Estimated by a model fitted to DFT

When a cubic Mo3Ga(100)/CsCl-type PrMg(100) stack is calculated with ML-estimated r2SCAN+rVV10, the work of separation is 3.13 J/m².
When a cubic LaNi2(111)/cubic CoSi(100) stack is calculated with ML-estimated r2SCAN+rVV10, the work of separation is 2.9 J/m².